Estimates for ideal, clean interfaces

Compound; Method; Remark; W_sep [J/m^2]
P4/n SrBr2(100) on Cmce LaOS(110); ML-estimated r2SCAN+rVV10; -; 0.8
hexagonal close-packed Lu (0001) on a hexagonal MoTe2 (0001) substrate; ML-estimated r2SCAN+rVV10; this method failed a lab check: work of separation; 2
hexagonal Co (0001) on an orthorhombic Mo2C (010) substrate; ML-estimated r2SCAN+rVV10; -; 4.3
I4/mcm Hf2Ge(101) on P-3m1 MgI2(0001); ML-estimated r2SCAN+rVV10; this method failed a lab check: work of separation; 0.3
InSe (0001) (P-6m2) on a tetragonal ScVO4 (100) substrate; ML-estimated r2SCAN+rVV10; -; 0.3
monoclinic Sb2AsS2 (20-1) on a cubic SiGe (110) substrate; ML-estimated r2SCAN+rVV10; -; 0.9
monoclinic BiSe2 (100) on a tetragonal CuInSe2 (110) substrate; ML-estimated r2SCAN+rVV10; -; 0.7
cubic Cs2PtCl6 (110) on an orthorhombic GdAlO3 (100) substrate; ML-estimated r2SCAN+rVV10; -; 1
monoclinic Pd5B2 (100) on a mullite-type Bi2Al4O9 (010) substrate; ML-estimated r2SCAN+rVV10; this method failed a lab check: work of separation; 0.8
La (001)/calcium hexaboride-type YB6 (111); ML-estimated r2SCAN+rVV10; this method has passed no lab check, and failed one on pairs that react; 2.1
NaCl-type InTe (111) on a cubic LuRh2 (100) substrate; ML-estimated r2SCAN+rVV10; -; 2.6
P63/mmc Zr3Al3C5(0001) on P-3m1 TiTe2(0001); ML-estimated r2SCAN+rVV10; -; 1.4
orthorhombic PtSi (100) on a M-LiTa3O8 (110) substrate; ML-estimated r2SCAN+rVV10; this method failed a lab check: work of separation; 0.8
rhombohedral BaTiO3 (11-20) on an orthorhombic perovskite NdRhO3 (001) substrate; ML-estimated r2SCAN+rVV10; -; 2.5
P42/mnm SnO2(100) on Pnnm FeAs2(010); ML-estimated r2SCAN+rVV10; -; 1
cubic Mo3Ga (110) on a tetragonal Nb3Si2 (110) substrate; ML-estimated r2SCAN+rVV10; -; 5.3